Properties predicted by machine learning for real and hypothetical materials.

| compound | space group | functional | DOS effective mass m*_DOS (holes) [m0] |
|---|---|---|---|
| Ag2GeSiS4 | Pmn21 | ML-r²SCAN+rVV10 | 2.23 |